A fitted model's guesses for possibly hypothetical materials (not first-principles results)

We ran ML-r2SCAN on La at infinite dilution in elemental antimony (#225) and found that its solution energy relative to the elemental solute is -2.00 eV.

When Rb7CaSbTe5S3 (Immm) is calculated with ML-r2SCAN, the clamped-ion permittivity ε_∞ computed with the r2SCAN functional is 4.57.